Machine-learning estimates, not calculations

According to ML-estimated HSE06, S at the O position adjacent to Li at the Hf position in monoclinic HfO₂ (space group P2₁/c, No. 14) (remark: shallow levels aren't counted) has an E(3-/-) - E_VBM of 3.04 eV.